Machine-learning estimates, not calculations

## Ga(010) on C(001) (diamond structure)
estimated r2SCAN+rVV10 results
remark: this method failed its lab check
interfacial work of separation: 2.34 J/m^2

## cubic ScB12(111) deposited on rhombohedral CaPtF6(11-20)
estimated r2SCAN+rVV10 results
remark: this method failed a lab check: work of separation
interfacial work of separation: 2.5 J/m^2

## film of Y(0001) on Mg-terminated cubic perovskite-type KMgF3(001)
estimated r2SCAN+rVV10 results
remark: this method failed a lab check: a work of adhesion's change between two substrates
interfacial work of separation: 0.64 J/m^2

## hexagonal Mg(0001) deposited on rhombohedral NaInSe2(11-20)
estimated r2SCAN+rVV10 results
remark: this method failed a lab check: work of separation
interfacial work of separation: 1.03 J/m^2

## L12 ThRh3(100) deposited on cubic Cu3Au(110)
estimated r2SCAN+rVV10 results
interfacial work of separation: 3.72 J/m^2

## hexagonal AuSn(10-10) deposited on cubic ZrN(100)
estimated r2SCAN+rVV10 results
interfacial work of separation: 1.31 J/m^2

## I4/mmm Ca4As2O(001) on P-6m2 GaSe(0001)
estimated r2SCAN+rVV10 results
interfacial work of separation: 0.38 J/m^2

## Pnma TcP3(100) on Fm-3m LiCl(100)
estimated r2SCAN+rVV10 results
interfacial work of separation: 0.23 J/m^2